Surrogate-model predictions

| Compound | Method | Remark | Result |
|---|---|---|---|
| BaCu2O2(001) grown on LaOBr(001) | ML-predicted r2SCAN+rVV10 | - | separation work 0.47 J/m2 |
| Ni(111) grown on TaB2(10-11) | ML-predicted r2SCAN+rVV10 | - | separation work 4.38 J/m2 |
| RbIO3(11-20) grown on RbLaO2(10-14) | ML-predicted r2SCAN+rVV10 | - | separation work 0.61 J/m2 |
| Pm-3m NbO(110) on Pbcn Rh2S3(010) | ML-predicted r2SCAN+rVV10 | this method failed a lab check: work of separation | separation work 3.26 J/m2 |
| PtSn2(110) grown on Pt3Ge(112) | ML-predicted r2SCAN+rVV10 | - | separation work 2.43 J/m2 |
| IrO2(101) grown on CaO2(001) | ML-predicted r2SCAN+rVV10 | this method failed a lab check: work of separation | separation work 0.94 J/m2 |
| AgCoO2(0001) grown on KErTe2(11-20) | ML-predicted r2SCAN+rVV10 | - | separation work 1.55 J/m2 |
| ScB2(11-20) grown on PrOCl(001) | ML-predicted r2SCAN+rVV10 | this method failed a lab check: work of separation | separation work 0.54 J/m2 |
| TaAs2(20-1) grown on TiSi(001) | ML-predicted r2SCAN+rVV10 | - | separation work 2.01 J/m2 |
| I41/amd Zr9S2(001) on Fm-3m NaH(100) | ML-predicted r2SCAN+rVV10 | this method failed a lab check: work of separation | separation work 1.04 J/m2 |
| Pm-3m TbMg(100) on Fm-3m ErSb(100) | ML-predicted r2SCAN+rVV10 | - | separation work 1.86 J/m2 |
| P63mc PbI2(0001) [4H polytype] on P-3c1 Mg4Ta2O9(0001) | ML-predicted r2SCAN+rVV10 | - | separation work 0.32 J/m2 |
| I41/amd Sn(101) on C2/m Ga2O3(100) | ML-predicted r2SCAN+rVV10 | this method failed a lab check: work of separation | separation work 0.44 J/m2 |
| SnF3(111) grown on 4H SiC(0001)B | ML-predicted r2SCAN+rVV10 | - | separation work 1.83 J/m2 |
| Ti4O5(101) grown on hexagonal La(0001) | ML-predicted r2SCAN+rVV10 | - | separation work 2.51 J/m2 |
| CuAl2(211) grown on CdTe(110) | ML-predicted r2SCAN+rVV10 | this method failed a lab check: work of separation | separation work 0.77 J/m2 |
| Pm-3m TmIn3(110) on P4/nmm TaMoN(001) | ML-predicted r2SCAN+rVV10 | - | separation work 1.63 J/m2 |
| AuSn(10-11) grown on V(100) | ML-predicted r2SCAN+rVV10 | - | separation work 3.19 J/m2 |
| Pd2Si(10-10) grown on RbLuS2(10-14) | ML-predicted r2SCAN+rVV10 | this method failed a lab check: work of separation | separation work 0.88 J/m2 |
| Ta5B6(010) grown on Ni2In3(10-10) | ML-predicted r2SCAN+rVV10 | - | separation work 3.42 J/m2 |
| BaAg5(0001) grown on Co2AlSi2(01-11) | ML-predicted r2SCAN+rVV10 | - | separation work 1.99 J/m2 |
| cubic La(110) grown on NaScO2(0001) | ML-predicted r2SCAN+rVV10 | this method failed a lab check: work of separation | separation work 1.32 J/m2 |
| In(110) grown on MgGeAs2(110) | ML-predicted r2SCAN+rVV10 | this method failed a lab check: work of separation | separation work 0.99 J/m2 |
| P4/mmm NbRu(111) on Cmcm TiSi2(001) | ML-predicted r2SCAN+rVV10 | - | separation work 4.1 J/m2 |
| NiSb2(101) grown on Y4C5(010) | ML-predicted r2SCAN+rVV10 | - | separation work 1.87 J/m2 |
| hexagonal Co(0001) grown on Ca2Sn(100) | ML-predicted r2SCAN+rVV10 | this method failed a lab check: work of separation | separation work 1.57 J/m2 |
| Te2SO7(010) grown on RbLaS2(10-14) | ML-predicted r2SCAN+rVV10 | - | separation work 0.24 J/m2 |
| Fm-3m Ir(111) on Cmc21 BaZnF4(110) | ML-predicted r2SCAN+rVV10 | this method failed a lab check: work of separation | separation work 0.64 J/m2 |
| Na(110) deposited on YVO4(100) | ML-predicted r2SCAN+rVV10 | this method failed a lab check: a work of adhesion's change between two substrates | ideal work of separation (W_sep) 0.75 J/m2 |
| ScAl3(110) grown on NbSi2(10-10) | ML-predicted r2SCAN+rVV10 | - | separation work 2.65 J/m2 |
| NbB(111) grown on Zr3Al3C5(0001) | ML-predicted r2SCAN+rVV10 | - | separation work 3.31 J/m2 |
| RuO2(101) grown on YSi(001) | ML-predicted r2SCAN+rVV10 | - | separation work 3.26 J/m2 |